| crystal | symmetry | functional | remark | result |
|---|---|---|---|---|
| Sr(OH)Cl·4H2O | #2 | ML-r²SCAN+rVV10 | - | predicted band gap 5.44 eV |
| junction between Ge and In0.3125Al0.6875As0.6875P0.3125, pseudomorphic on Si0.75Ge0.25(001) | - | ML-HSE06 + SOC | this method failed a lab check | hole barrier from the first layer into the second 1.01 eV |